Machine-learning estimates.

* Hf2NaK3Cl3F9 [P-1]: ML-r2SCAN+rVV10 shifted to the HSE06 gap direct absorption at 589 nm 0.0 per μm
* ThBaP2 [R-3m]: ML-r2SCAN+rVV10 shifted to the HSE06 gap direct absorption at 589 nm 25.1 per μm
* C17H15ClN2O3 [P-1]: ML-r2SCAN+rVV10 shifted to the HSE06 gap direct absorption at 589 nm 0.0 per μm
* Ba2Ge5N8 [Pmn21]: ML-r2SCAN shifted to the HSE06 gap direct absorption at 589 nm 0.0 per μm
* Ga2Mn4Nd2La4O19 [C2/m]: ML-r2SCAN+U shifted to the HSE06 gap direct absorption at 589 nm 14.0 per μm
* BO (boron monoxide) [R-3m]: ML-r2SCAN+rVV10 shifted to the HSE06 gap direct absorption at 589 nm 0.0 per μm
* Si18H26N2O20Y2 [P-1]: ML-r2SCAN+rVV10 shifted to the HSE06 gap direct absorption at 589 nm 0.0 per μm
* AlN2H6I3 [C2/m]: ML-r2SCAN+rVV10 shifted to the HSE06 gap direct absorption at 589 nm 0.0 per μm